A fitted model's guesses for possibly hypothetical materials.

* (100)-oriented HfMn₂Nb₁₅ZnB₁₈ surface in C2/m, no. 12: ML-DFT (r2SCAN) surface energy per unit area 3.05 J m-2
* (0001)-oriented ZrCu surface in P6₃/mmc, no. 194: ML-DFT (r2SCAN) surface energy per unit area 1.75 J m-2
* (101̄0)-oriented Sc₆Co₇Ni₂B₉Ir₉ surface in P6₃/m, no. 176: ML-DFT (r2SCAN) surface energy per unit area 2.50 J m-2
* In6Te2S in P21/c, (010) surface: ML-DFT (r2SCAN) surface energy per unit area 0.24 J m-2